Estimated by a model fitted to DFT

body-centered cubic W(110) grown on cubic HoTl(110)
functional: ML-r2SCAN+rVV10
ideal work of separation: 3.33 J/m²

tetragonal Y$_2$BiO$_2$(001) grown on face-centered cubic Pt(111)
functional: ML-r2SCAN+rVV10
ideal work of separation: 3.89 J/m²

Tl(0001)/diamond-type C(001)
functional: ML-r2SCAN+rVV10
remark: this method failed its lab check
ideal work of separation: 1.15 J/m²

body-centered cubic Ta(100) grown on cubic Nb$_3$Pt(100)
functional: ML-r2SCAN+rVV10
ideal work of separation: 4.62 J/m²

cubic TmAu(100) grown on monoclinic Ni$_3$Sn$_4$(20-1)
functional: ML-r2SCAN+rVV10
ideal work of separation: 2.81 J/m²

body-centered cubic Ta(110) grown on monoclinic Gd$_3$BiO$_3$(20-1)
functional: ML-r2SCAN+rVV10
remark: this method failed a lab check: work of separation
ideal work of separation: 2.87 J/m²

Pbam Ru5Si3(110) on P6/mmm ThNi2(10-10)
functional: ML-r2SCAN+rVV10
ideal work of separation: 4.93 J/m²

orthorhombic CuSe$_2$(101) grown on orthorhombic PtGeSe(010)
functional: ML-r2SCAN+rVV10
remark: this method failed a lab check: work of separation
ideal work of separation: 0.67 J/m²

monoclinic MoO$_2$(010) grown on rhombohedral Y$_2$C(0001)
functional: ML-r2SCAN+rVV10
ideal work of separation: 3.26 J/m²

Im-3m Fe(100) on I4/mcm Co2B(101)
functional: ML-r2SCAN+rVV10
ideal work of separation: 4.09 J/m²

CsCl-type HoRh(110) grown on tetragonal Mo$_5$Si$_3$(100)
functional: ML-r2SCAN+rVV10
ideal work of separation: 3.47 J/m²

tetragonal CuAu(110) grown on hexagonal LaZn$_5$(10-10)
functional: ML-r2SCAN+rVV10
ideal work of separation: 2.71 J/m²